A machine-learned model estimated all of the following values to approximate the stated functional; they are not calculations or measurements. Some random noise has been added.

Within the surrogate DFT-HSE06 approximation, the interstitial binding energy (relative to the existing neutral cluster and a distant neutral interstitial, positive if bound) for one W atom in an interstitial position trapped by a vacancy with one N on neighbouring lattice sites in silicon takes the value 3.5 eV.
For the lithium-nickel pair ($\mathrm{Li_{i}}$–$\mathrm{Ni_{i}}$) in zinc-blende SiGe (atomically ordered alloy), the binding energy for neutral defects (positive = bound) expected from surrogate DFT-HSE06 is 0.70 eV.
The surrogate DFT-HSE06 result for the binding energy Eb (neutral pair from neutral constituents, positive = bound) of a complex of the N interstitial and a F substitutional in α-Ge is 2.26 eV.
The entry for the W_Ge–Zn_i complex in α-germanium records the surrogate DFT-HSE06 binding energy of the complex for neutral defects (positive if bound) as 2.0 eV.
For the (Sr(Si)–Mo(i)) defect complex in diamond cubic silicon, surrogate DFT-HSE06 gives the pair binding energy (neutral defects, > 0 is attractive) as 2.8 eV.
The surrogate DFT-HSE06 pairing energy (> 0 is attractive) for neutral pair from neutral constituents for Ge-site Co neighboring Ge-site Co in zinc-blende Si0.5Ge0.5 (ordered alloy structure) is 0.3 eV.
Applied to the W_i–Ca_Ge center in zincblende Si0.5Ge0.5 (ordered mixed crystal), surrogate DFT-HSE06 gives the pairing energy for neutral pair from neutral constituents (positive means attraction) as 1.71 eV.
For reference, the surrogate DFT-HSE06 pairing energy for neutral pair from neutral constituents (isolated defects minus complex) for the (Au_{i}–In_{Ge}) defect complex in zinc-blende Si0.5Ge0.5 (ordered alloy structure) is about 0.9 eV.
For a complex of interstitial tantalum and a carbon substitutional (Taᵢ–C_{Si}) in diamond cubic silicon, we find the surrogate DFT-HSE06 binding energy (positive if they attract) (between neutral defects) to be 0.2 eV.
